Estimated by a model fitted to DFT

Q: What does surrogate r²SCAN+rVV10 give for the body-centered cubic Nb(100)/cubic V3Si(100) interface?
A: The ideal work of separation (W_sep) is 4.7 J/m2.

Q: What does surrogate r²SCAN+rVV10 give for a film of Al(111) on rock salt-type ZrC(001) (remark: this method has passed no lab check, and failed one on pairs that react)?
A: The separation work is 2.2 J/m2.